Estimated by a model fitted to DFT

Q: What does ML-predicted HSE06 give for arsenic on the aluminum site paired with an aluminum vacancy in corundum (Al2O3)?
A: The association energy (> 0 is attractive) for As_Al^+2 + V_Al^-2 -> (As_Al–V_Al)^0 is 2.27 eV.

Task: estimate the estimated HSE06 result for sodium on the hafnium site paired with yttrium on the hafnium site in polar orthorhombic HfO2 [Pca2_1, orthorhombic].
Answer: association energy (> 0 is attractive) for Na_Hf^+1 + Y_Hf^-1 -> (Na_Hf–Y_Hf)^0 0.65 eV

Q: What does ML-HSE06 give for arsenic on the nitrogen site paired with interstitial sodium in GaN?
A: The association energy (> 0 is attractive) for As_N^0 + Na_i^+1 -> (As_N–Na_i)^+1 is 0.26 eV.

Q: What does ML-HSE06 give for bismuth at a substitutional site paired with interstitial chlorine in Si?
A: The association energy (> 0 is attractive) for Bi_Si^+1 + Cl_i^+1 -> (Bi_Si–Cl_i)^+2 is -0.37 eV.

Task: estimate the ML-estimated HSE06 result for arsenic on the nitrogen site paired with gallium on the aluminum site in AlN.
Answer: association energy (> 0 is attractive) for neutral defects 0.14 eV

Q: What does ML-HSE06 give for aluminum on the silicon site paired with nitrogen on the carbon site in 3C-SiC [F-43m, cubic]?
A: The association energy (> 0 is attractive) for Fermi level at the valence band maximum is 0.71 eV.

Q: What does estimated HSE06 give for boron on the gallium site paired with lanthanum on the gallium site in GaAs?
A: The association energy (> 0 is attractive) for neutral defects is 0.28 eV.

Q: What does ML-estimated HSE06 give for sodium on the zirconium site paired with phosphorus on the zirconium site in monoclinic ZrO2 [P2_1/c, monoclinic]?
A: The association energy (> 0 is attractive) for Na_Zr^-1 + P_Zr^+2 -> (Na_Zr–P_Zr)^+1 is 1.33 eV.